Estimated by a model fitted to DFT

In_Hf–Sc_Zr in ordered Hf₀.₅Zr₀.₅O₂ [Pc] (ordered arrangement of the alloy atoms) was studied in ML-predicted HSE06, where its complex binding energy (Fermi level at the host's own trapped hole's level, energy released on pairing) equals 0.74 eV.